monoclinic Cs3KSnO4 (space group Cc) was studied in ML-DFT (r2SCAN), where its effective mass (holes) equals 11.4 mₑ.
Within ML-DFT (r2SCAN), orthorhombic Ba3Ga2SnGe (space group Imm2) is found to have a bulk elastic modulus of 35.3 GPa.
the YGaO3/Ag0.5K0.5SbO3 heterojunction on a (001) Sr0.5Pb0.5TiO3 substrate was studied in an ML model of a dielectric-dependent hybrid + SOC (remark: this method failed a lab check), where its valence band lineup (YGaO3 measured from K0.5Ag0.5SbO3) equals -0.65 eV.
Within ML-DFT (r2SCAN), monoclinic Co6Si10O29 (space group C2) (remark: without LO-TO splitting) is found to have a highest-frequency Γ mode without LO–TO splitting of 1187 cm^-1.
Within ML-r2SCAN+rVV10, amorphous Sn75Co25 oxide (remark: a learned potential made the glass) is found to have a modulus of elasticity in tension of 125 GPa.
SrLa4Pt4 (space group I4/m) was studied in ML-DFT (r2SCAN), where its formation energy per atom equals -1.06 eV/atom.
Within ML-r2SCAN+rVV10 with HSE06 band edges, P63mc AlN(10-10) on Fm-3m K2SiF6(111) is found to have a valence band lineup (AlN measured from K2SiF6) of 4.77 eV.
Within ML-DFT (r2SCAN), orthorhombic MnPdPt (space group Pmmm) is found to have a G of 74 GPa.
Within ML-DFT (r2SCAN), the Pd2Ga–zinc oxide (0001) interface is found to have a specific interfacial energy of 1.33 J/m².
Within ML-DFT (r2SCAN), tetragonal Pd7CuGe2 (space group I4/mmm) is found to have a Drude plasma frequency of 4.72 eV.
Within an ML model of a dielectric-dependent hybrid + SOC, the silver niobate/lead titanate heterojunction on a (001) LaScO3 substrate (remark: this method failed a lab check) is found to have a conduction band lineup (PbTiO3 measured from AgNbO3) of 0.40 eV.
Within ML-G0W0 with spin-orbit coupling, orthorhombic Na6GaN3 (space group Pnma) is found to have a predicted bandgap energy of 1.80 eV.